Properties predicted by machine learning.

1. tetragonal Bi2CaO4 (I41/amd): ML-HSE06 predicted bandgap energy 3.29 eV